# Properties predicted by machine learning for materials that may not exist

With ML-hybrid DFT (HSE06), we obtain for Cu2Cd3O5 (C2/c) an estimated band gap of 1.81 eV.

Calculations on In0.3125Al0.6875As0.25P0.75/In0.1875Al0.8125As0.625P0.375 on AlAs0.3125P0.6875(001) with ML-HSE06 with spin–orbit coupling (remark: this method failed a lab check) yield an electron barrier from the first layer into the second of -0.01 eV.

Calculations on AlB2-type YSi₂(101̄1) deposited on CaO(100) with ML-r²SCAN+rVV10 (remark: this method failed a lab check) yield a work of separation of 0.76 J/m².

With ML-PBEsol+U, we obtain for (H₃O)(HF)₃F (P1̄) an electronic permittivity of 1.98.

Calculations on amorphous Hf-Al-Ti-O (cation ratio Hf:Al:Ti = 75:20:5) with ML-r²SCAN+rVV10 (remark: a learned potential made the glass) yield a Young's modulus of 151 GPa.

With ML-DFT (r2SCAN), we obtain for TaCuZn₂ (P4/mmm) a bulk modulus of 154 GPa.

With ML-r²SCAN+rVV10, we obtain for the (100) facet of Mg₂CdZn₂Se₅ (Imm2) (from the bulk band edges) an ionization energy of 6.07 eV.

With ML-r²SCAN+rVV10, we obtain for Cd(0001) deposited on TiGe₂(111) (remark: this method failed a lab check) a work of separation of 1.10 J/m².

With ML-DFT (r2SCAN), we obtain for SrCuSi (Immm) a formation energy of -0.36 eV per atom.

With ML-r²SCAN+rVV10, we obtain for amorphous Si44Fe40B16 oxide (remark: a learned potential made the glass) a formation energy of -2.61 eV/atom.

With ML-r²SCAN+rVV10, we obtain for amorphous Y44Sn13Te34Se9 (remark: a learned potential made the glass) a density of 5.53 g/cm³.

Calculations on amorphous In/Ta-doped SnO₂ (17 cation % In and 4 cation % Ta) with ML-r²SCAN+rVV10 (remark: a learned potential made the glass) yield a Young's modulus of 125 GPa.